{"formula": "Ti2Nb2VW4C6", "sg": "R3m", "xc": "ML-r2SCAN", "permittivity at 633 nm (ε1)": 3.4}
{"formula": "HfZrMn5Zn4Co5", "sg": "Cmme", "xc": "ML-r2SCAN", "permittivity at 633 nm (ε1)": 0.9}
{"formula": "SrCaGe4Pd2", "sg": "Immm", "xc": "ML-r2SCAN", "permittivity at 633 nm (ε1)": -1.1}
{"formula": "Ag2SiTe4", "sg": "I-42m", "xc": "ML-r2SCAN+rVV10", "permittivity at 633 nm (ε1)": 1.9}
{"formula": "Fe2NiZn", "sg": "F-43m", "xc": "ML-r2SCAN", "permittivity at 633 nm (ε1)": -5.7}
{"formula": "iridium triselenide", "sg": "P6322", "xc": "ML-r2SCAN", "permittivity at 633 nm (ε1)": 14.9}
{"formula": "Ba7Au5", "sg": "C2/m", "xc": "ML-r2SCAN", "permittivity at 633 nm (ε1)": -8.6}
{"formula": "CuGe3Te4", "sg": "Imm2", "xc": "ML-r2SCAN+rVV10", "permittivity at 633 nm (ε1)": -14.2}